Properties predicted by machine learning:

Calculations on a Li₃NbO₄(100) (I4̄3m)/Cu₂ZnGeTe₄(100) (I4̄) junction, fit 2 with ML-r2SCAN+rVV10 with HSE06 band edges yield a valence-band edge of the film above that of the substrate of -2.47 eV.
With ML-r2SCAN+rVV10 with HSE06 band edges, we obtain for Pca21 CoAsS(120) on Fd-3m Y2Ti2O7(110) a valence-band edge of the film above that of the substrate of 2.26 eV.
With ML-r2SCAN+rVV10 with HSE06 band edges, we obtain for a Ta₂O₅(100) (C2/c)/CuGaSe₂(103) (I4̄2d) junction a valence-band edge of the film above that of the substrate of -3.49 eV.
Calculations on a NaBr(100) (Fm3̄m)/NdSF(001) (P4/nmm) junction with ML-r2SCAN+rVV10 with HSE06 band edges (remark: 4f levels left out) yield a valence-band edge of the film above that of the substrate of -0.97 eV.
With ML-r2SCAN+rVV10 with HSE06 band edges, we obtain for a Sc₄C₃(100) (I4̄3d)/LaAlO₃(112̄0) (R3̄c) junction a valence-band edge of the film above that of the substrate of 4.31 eV.
With ML-r2SCAN+rVV10 with HSE06 band edges, we obtain for F-43m BeS(110) on Pm-3m BaSnO3(100), fit 3 a valence-band edge of the film above that of the substrate of 1.11 eV.
With ML-r2SCAN+rVV10 with HSE06 band edges, we obtain for a BaSiN₂(010) (Cmce)/CdS(110) (F4̄3m) junction a valence-band edge of the film above that of the substrate of 1.89 eV.
With ML-r2SCAN+rVV10 with HSE06 band edges, we obtain for a Ca₂SnO₄(101) (Pbam)/PdSe₂(001) (Pbca) junction a valence-band edge of the film above that of the substrate of -1.98 eV.
Calculations on a ScPtSb(110) (F4̄3m)/SiO₂(011̄1) (P3₂21) junction with ML-r2SCAN+rVV10 with HSE06 band edges yield a valence-band edge of the film above that of the substrate of 4.97 eV.
With ML-r2SCAN+rVV10 with HSE06 band edges, we obtain for Pnma SrCaSn(001) on Fd-3m Ge(111) a valence-band edge of the film above that of the substrate of -0.06 eV.
Calculations on a PbTiO₃(100) (P4mm)/Nb₂O₅(100) (C2/c) junction with ML-r2SCAN+rVV10 with HSE06 band edges yield a valence-band edge of the film above that of the substrate of 1.36 eV.
Calculations on a SrNb₂O₆(101) (P2₁/c)/HgCdTe₂(100) (P4̄m2) [zincblende (110)] junction with ML-r2SCAN+rVV10 with HSE06 band edges yield a valence-band edge of the film above that of the substrate of -3.16 eV.